Estimated by a model fitted to DFT

{"formula": "HfO2 (hafnium oxide)", "sg": "Pca2_1", "case": "Vac_Hf-mediated Re_Hf diffusion, polar orthorhombic, singly negative", "xc": "ML-estimated r²SCAN", "migration barrier [eV]": 3.03}